Please note that all values here are machine-learned estimates of the indicated method's results, not actual calculations or measurements. Some random noise has been added.

Question: For the Co-Fe pair (Co_Ge–Fe_i) in diamond-cubic Ge, what is the E_bind (energy cost of separating the pair) for neutral pair from neutral constituents in ML-estimated hybrid DFT (HSE06)? Answer: 1.5 eV.
Within ML-estimated DFT (r2SCAN), the segregation energy (energy change on moving the dopant from inside the semiconductor to its most stable interface site) for the SiN₀.₅₂O₁.₂₂/SiGe (001) heterointerface hosting indium at a site normally held by Si (remark: an idealized interface; a learned potential made the glass) comes to -0.6 eV.
Q: What is the ML-estimated hybrid DFT (HSE06) binding energy (positive if they attract) (between neutral defects) for C on Ge's site next to O on Ge's site in diamond-cubic Ge (Fd-3m)? A: 0.4 eV.
This section concerns a layer of Ni (111) on a substrate of ilmenite-type ZnTiO₃ (0001) with chromium at an areal density of 4.5 nm^-2 sandwiched between them (remark: this method failed a lab check: a work of adhesion's change between two substrates), whose separation energy per unit area (after relaxation, impurity kept on the side that minimizes the energy) in ML-estimated r2SCAN+rVV10 is about 2.6 J/m^2.
